Estimated by a model fitted to DFT

compound & space group & case & theory & remark & result \\
\hline
ceria (CeO$_2$) & - & manganese substituting for cerium complexed with nitrogen substituting for oxygen & ML-DFT-HSE06 & - & association energy for (Mn_Ce–N_O)²⁻ from Mn_Ce⁻ + N_O⁻ (> 0 is attractive) 0.45 eV \\
cassiterite (SnO₂) & - & Ba–Si defect pair (BaSn–SiO) & estimated DFT-HSE06 & - & association energy for EF at the VBM (> 0 is attractive) 2.83 eV \\
zircon-type HfSiO₄ & - & K–Zn defect pair (KSi–ZnHf) & ML-estimated DFT-HSE06 & shallow levels aren't counted & (3-/2-) charge transition level below the CBM 4.87 eV \\
rhombohedral LaAlO₃ & - & Ca–F defect pair (CaAl–FO) & estimated DFT-HSE06 & shallow levels aren't counted & (0/+) charge transition level above the VBM 0.45 eV \\
3C-SiC & F4̄3m, no. 216 & P–Sn defect pair (PSi–SnSi) & ML-estimated DFT-HSE06 & - & association energy for (P_Si–Sn_Si)⁺ from P_Si⁺ + Sn_Si⁰ (> 0 is attractive) 0.02 eV \\
GaAs & - & P–Sn defect pair (PGa–SnGa) & estimated DFT-HSE06 & - & association energy for EF at midgap (> 0 is attractive) -0.19 eV \\
zinc-blende BN & - & Li–Si defect pair (LiB–SiN) & surrogate DFT-HSE06 & - & association energy for (Li_B–Si_N)⁰ from Li_B⁻ + Si_N⁺ (> 0 is attractive) 3.32 eV \\
Sc2O3 & Ia-3 & C migration by the vacancy mechanism, bixbyite, on O's site, paired with a vacancy of O, charge 0 & ML-DFT-r2SCAN & - & migration barrier 2.09 eV \\
diamond (C) & - & Sc–Sn defect pair (ScC–SnC) & ML-DFT-HSE06 & shallow levels aren't counted & acceptor ionization energy (-/0) 3.99 eV \\
HfZrO4 & Pc & Mg on Hf's site next to a vacancy of Zr, an ordered alloy & ML-estimated DFT-HSE06 & - & association energy for (Mg_Hf–V_Zr)⁰ from Mg_Hf⁰ + V_Zr⁰ (> 0 is attractive) 1.54 eV \\
zinc-blende GaP & F-43m & Hf on Ga's site next to Sr on Ga's site & estimated DFT-HSE06 & - & association energy for (Hf_Ga–Sr_Ga)⁰ from Hf_Ga⁺ + Sr_Ga⁻ (> 0 is attractive) 0.38 eV \\
ZnTe & F-43m & Sb migration by the interstitial mechanism, zinc-blende, charge +2 & estimated DFT-r2SCAN & - & migration barrier 0.82 eV \\
2H-MoS₂ & - & F–Mn defect pair (F_S–Mnᵢ) & ML-estimated DFT-HSE06 & - & association energy for (F_S–Mnᵢ)⁺ from F_S⁰ + Mnᵢ⁺ (> 0 is attractive) 1.02 eV \\
beta-Ga₂O₃ & - & Si–Y defect pair (SiO–YGa) & ML-predicted DFT-HSE06 & shallow levels aren't counted & (0/+) charge transition level above the VBM 2.66 eV \\
GaN & - & interstitial W diffusion, q=+1 & ML-estimated DFT-HSE06 & - & migration barrier 1.32 eV \\
AlN & - & C–W defect pair (CN–WAl) & surrogate DFT-HSE06 & - & association energy for (C_N–W_Al)²⁺ from C_N⁰ + W_Al²⁺ (> 0 is attractive) 2.68 eV \\